ML-DFT (r2SCAN) gives monoclinic As1 Bi1 O3 (Cc, no. 9) an electronic dielectric permittivity εel (r2SCAN meta-GGA) of 4.65.

ML-HSE06, on the structure from r2SCAN gives triclinic Ca1 O3 Sn1 (P-1, no. 2) an ε∞ (HSE06) of 3.36.

ML-HSEsol gives monoclinic C1 Ge4 Si9 (P2, no. 3) a high-frequency dielectric constant of 12.7.

ML-hybrid DFT (HSE06) predicts that monoclinic Al2 Co1 O14 Ta1 W3 (C2, no. 5) has a high-frequency dielectric constant of 5.45.